To the reader: each result here is what a machine-learned model estimates the named functional would give, not a calculation or measurement. Some random noise has been added.

If ML-HSE is used for a single Ga2V defect in diamond-cubic Ge (Fd-3m) with one Zr atom in an interstitial position attached (remark: all defects neutral), the resulting interstitial trapping energy is about 2.7 eV.
The ML-HSE number for the binding energy (positive if they attract) (between neutral defects) of an Ag–vacancy defect pair (Ag_i–V_Si) in silicon is 3.76 eV.
In this work, the E_bind for neutral pair from neutral constituents (positive = bound) for B on Si's site next to S on Ge's site in zinc-blende SiGe (F-43m, an ordered alloy) at the ML-HSE level is 1.6 eV.
For a vacancy of Ge next to Sc on Si's site in zinc-blende SiGe (F-43m, an ordered alloy), ML-HSE gives the E_b (energy released on pairing) for neutral pair from neutral constituents as 2.78 eV.
